# Properties predicted by machine learning for materials that may not exist

compound  space group  system  method  surface energy [J m-2]
orthorhombic CdNAu  I212121, orthorhombic  (100) face  ML-DFT-r2SCAN  0.54
orthorhombic Zn16Ca16OTe31  Imm2, orthorhombic  (100) face  ML-DFT-r2SCAN  0.39